Estimated by a model fitted to DFT

crystal & theory & remark & work of separation per unit area [J/m^2] \\
\hline
Cmc21 WP2(010) on P63/mmc Ti(0001) & ML-predicted r2SCAN+rVV10 & - & 4.5 \\
cubic V$_{3}$Ge(111)/cubic TbZn(111) interface & ML-predicted r2SCAN+rVV10 & - & 3.32 \\
orthorhombic PtGe(001)/monoclinic Y$_{2}$Si$_{2}$O$_{7}$(110) interface & ML-predicted r2SCAN+rVV10 & this method failed a lab check: work of separation & 0.83 \\
I4/mmm VNi3(001) on Cmcm ScGe2(010) & ML-predicted r2SCAN+rVV10 & - & 4.08 \\